# A fitted model's guesses for materials that may not exist (not simulated directly)

Compound, Symmetry, Method, Longitudinal wave velocity [km s⁻¹]
Nb₃SeCl₇, P3m1, ML-r2SCAN+rVV10, 3.76
ZrNbPt₄, Fm3̄, ML-r2SCAN meta-GGA, 4.76
ordered RaAgAs₀.₅P₀.₅, P6̄m2, ML-r2SCAN+rVV10, 3.63
La₂₄Ti₁₁GeO₆₀, Pm, ML-r2SCAN meta-GGA, 5.76
Ag₂Co₂Ge, P4/mbm, ML-r2SCAN meta-GGA, 4.23
spinel Li₂MoO₄, -, ML-r2SCAN meta-GGA, 5.84
Ti₂PPd, P4/mmm, ML-r2SCAN meta-GGA, 6.12
Sr₂Cu₃Ag₃P₅, Pmmn, ML-r2SCAN meta-GGA, 4.93